Estimates for ideal, clean interfaces

* Sn(110) on a Ru5Si3(010) substrate: ML-predicted r2SCAN+rVV10 interface separation energy 2.89 J/m^2
* B6O(0001) on a Si(100) substrate: ML-predicted r2SCAN+rVV10 interface separation energy 3.19 J/m^2
* Fdd2 Y3Ge5(011) on P4/mmm FeNi(100): ML-predicted r2SCAN+rVV10 interface separation energy 3.03 J/m^2
* ScSe(100) on a LaZn(111) substrate: ML-predicted r2SCAN+rVV10 interface separation energy 1.05 J/m^2